Predictions of a model fitted to DFT for real and hypothetical materials

Calculations on NaBa2In3O6 (Fmmm) with ML-HSE06 yield a predicted band gap of 1.89 eV. Calculations on the (105) face of Ni2La2Th5Si9 (I4/mmm) with ML-r²SCAN+rVV10 yield a surface energy of 1.49 J m-2. With ML-r²SCAN+rVV10, we obtain for the interchange of one B atom and one O atom in boron monoxide (BO) (R-3m) (charge: 0) a formation energy of a close antisite pair of 6.71 eV. Calculations on SmRh(110) [Pm-3m] on Nb5Te4(110) [I4/m] with ML-r²SCAN+rVV10 (remark: this method failed a lab check) yield an interface separation energy of 1.57 J m-2. With ML-HSE06, we obtain for the (210) surface of TlPF6 (Pa-3) (from the bulk band edges) an ionisation energy of 9.31 eV. Calculations on the (010) face of SiB4O8 (Cc) with an ML model of the study of adsorption in HSE06+D4 (starting from r²SCAN's structures) yield an energy of adsorption of H2O from the D4-corrected HSE06 hybrid functional of -1.34 eV. With ML-HSE06, we obtain for KMoO3(IO3) (P2_1/c) an electronic part of the relative permittivity (ε_el) of 3.56. With ML-r2SCAN, we obtain for a crystalline TaW/a-Al2O3 gate stack (remark: a learned potential made the glass; this method failed a lab check) an effective work function of the metal on the dielectric of 4.17 eV.